Estimates, from a fitted model

Columns: ML-estimated E_g [eV]; ML-estimated hardness [gigapascals]; ML-estimated bulk modulus [GPa]; ML-estimated Debye temperature θ_D [K]; ML-estimated heat conductivity [W m⁻¹ K⁻¹]
I6K2Pd (I4/mmm, No. 139) | 1.12, 0.60, 14.1, 110, 0.69
LaSc$_{2}$TlSe$_{3}$S$_{2}$ | 1.44, 2.30, 53, 240, 1.10
AuI4Rb | 1.29, 0.70, 11.5, 98, 0.438
Al$_{2}$MoO$_{7}$Pd | 2.46, 8.4, 83, 430, 3.61
MgPd$_{0.02}$Sn$_{0.98}$F$_{6}$ | 5.17, 3.12, 17.3, 370, 5.5
Li0.9Cu0.1DyTe2 | 1.35, 1.96, 36.4, 200, 0.95
Zn$_{0.9}$Cd$_{0.1}$Se | 2.52, 1.40, 63, 260, 5.2
Fe0.82Cr1.18O3 | 1.79, 11.7, 200, 610, 9.5
SrMn$_{12}$S$_{11}$ | 2.21, 2.74, 62, 330, 2.38
Sr$_{0.92}$Cd$_{0.08}$Ga$_{2}$Te$_{4}$ | 1.12, 1.81, 26.5, 180, 0.95
Mn$_{2}$NCl | 2.76, 3.70, 68, 330, 5.8
Fe$_{2.58}$Ga$_{0.42}$O$_{4}$ | 1.76, 8.5, 189, 540, 6.1
LaAs$_{0.8}$Ta$_{0.2}$O$_{4}$ | 4.83, 5.3, 125, 410, 3.11
SrZnSnSe$_{4}$ | 2.13, 2.02, 32.1, 200, 0.85
Se$_{1.8}$SiTe$_{0.2}$ | 2.01, 1.49, 15.3, 150, 2.09
Cs$_{2}$AsO$_{3}$F | 5.41, 1.60, 24.7, 190, 0.86
Rb$_{3}$ZrFeCl$_{10}$ | 2.59, 1.06, 17.9, 180, 0.84
Rb$_{2}$Nb$_{2}$P$_{2}$Se$_{11}$ | 1.63, 1.58, 16.8, 160, 0.85
Be2.4Sr0.6N2 | 3.20, 13.7, 125, 710, 7.3
MnAsSe | 1.26, 2.77, 40.4, 240, 5.0
K$_{10}$Zn$_{4}$Si$_{4}$S$_{17}$ | 3.86, 1.49, 24.5, 240, 1.05
ordered Zn$_{0.5}$Hg$_{1.5}$SeF$_{2}$ | 2.25, 1.26, 48.1, 180, 0.69
tetragonal Si$_{0.25}$Ir$_{0.75}$O$_{2}$ (P4$_{2}$/mnm) | 1.23, 18.4, 300, 480, 38.5
Cu$_{2}$SnPtSe$_{4}$ | 0.86, 2.11, 65, 220, 2.36
Ba$_{3}$Ho$_{2}$O$_{5}$I$_{2}$ | 4.52, 2.98, 52, 230, 1.69
Rb$_{1.9}$K$_{0.1}$IrS$_{3}$ | 1.32, 2.05, 28.9, 180, 1.44
Al$_{2}$SeCl$_{2}$O$_{11}$ | 5.99, 3.03, 27.6, 360, 2.42
AgAl$_{0.95}$Ga$_{0.05}$S$_{2}$ | 3.25, 2.42, 71, 270, 0.85
PbTe0.6Se0.35S0.048O0.002 | 0.29, 0.446, 44.4, 170, 1.09
La$_{1.99}$Nd$_{0.01}$O$_{2}$Se | 3.70, 4.68, 95, 330, 5.7
In0.41Ga0.59P (F-43m) | 2.02, 6.6, 79, 370, 17.7
Si0.0386Ti0.9264P0.068O1.967 | 3.27, 8.7, 180, 620, 3.61